{"formula": "PdCd3(20-21) slab", "sg": "No. 187", "xc": "ML-r2SCAN", "surface energy [J/m2]": 0.83}